We used a machine-learned model to estimate what the named method would give for every value below; these are not calculations or measurements. Some random noise has been added.

In the surrogate HSE06 description of the first-neighbour pair formed by the Pt_i defect and the Pt_i defect in zinc-blende ZnTe, the binding energy (separated minus paired, all defects neutral) is 1.02 eV.
Here the pair stabilization energy (energy saved by combining two neutral defects into a neutral complex) for the nearest-neighbour pair of an interstitial vanadium atom and one Cu atom in an interstitial position in anatase TiO2 is given by surrogate HSE06 as about 0.1 eV.
For the nearest-neighbour configuration of Ag at an interstitial site and the Mo_i defect in Si2N2O (Cmc21), the binding energy (cost of moving the two defects far apart, all species neutral) at the surrogate HSE06 level of theory is 1.0 eV.
According to surrogate HSE06, the neutral-pair binding energy for Sn at a site normally held by B with one Bi atom in place of a host N atom as its nearest neighbour in bulk hexagonal BN equals about 2.8 eV.
Checked the surrogate HSE06 defect binding energy (pair and separate parts all uncharged, positive means bound) for C substituting for S and one Sb atom in place of a host W atom on neighbouring sites in monolayer WS2 and got 1.1 eV.
The table lists the surrogate HSE06 defect-pair binding energy for the nearest-neighbour pair of one W atom in place of a host Al atom and a single Si atom replacing As in AlAs (F-43m) (remark: all defects neutral) as 0.6 eV.
Evaluating the binding energy (energy released when two neutral defects form a neutral pair) for Mo at an interstitial site immediately neighbouring substitutional Fe on the Ga site in In0.5Ga0.5As, with In and Ga in alternate (001) planes (the real alloy is mostly random) with surrogate HSE06 gives 1.4 eV.
The neutral complex binding energy that surrogate HSE06 assigns to the 1NN complex of Br occupying one As site with the Cr-on-B substitution in zinc-blende BAs is about 1.3 eV.
